Estimates, from a fitted model

ML-estimated Debye temperature Θ_D [K]:
NbO2.74F0.26, 472
YAgPm2, 172
EuGa2Sn4, 205
Mg0.3Al0.7, 439
F-43m In0.4Fe0.6Sb, 268
P-3m1 CaSrAg2P2, 283
DyFe2Gd2, 203
Ca2Ni7, 359
As2Cr2Cs, 217
CeP2Ru2, 353
As2KSn2, 204
LaNi4Sb12, 271
Cr3Si7, 801
HgKNaS2, 194
TbFeGe0.7Sb0.3, 292
Ni50Mn27In14.6Ga8.4, 282
BaGe12S4, 256
BaBiPt, 154
HfTiV, 212
Mn2NaS2, 286
HfNbAlVSc, 293
Nb3SbSe6, 283
Y2Fe, 224
Fm-3m As0.9P0.1, 248
CMn2V3, 535
Ni2SiTa, 287
Fe0.98Al0.02, 466
Im-3 Mg12NdRu4, 335
ScAgP2, 371
NiO4SrY, 435
Fe4NdSn8, 280
As3Li2Ni3, 294